Estimated by a model fitted to DFT

Within ML-predicted HSE06, Cd in interstitial configuration with charge 0 in Si3N4 (P63/m) (β-phase) is found to have an energy barrier for diffusion (excluding formation) of 0.09 eV.

The Fe_Ti-V_Ti pair [-4] in rutile TiO2 was studied in estimated r2SCAN, where its long-range migration barrier equals 1.77 eV.

Within estimated HSE06, the +3 state of Mn in interstitial configuration in Cu2O (cuprite) is found to have a kinetic barrier to long-range diffusion of 0.75 eV.

Within ML-r2SCAN, Ta migration by the vacancy mechanism in BAs (F-43m) (zinc-blende, on B's site, paired with a vacancy of B, charge -3) is found to have a long-range migration barrier of 3.67 eV.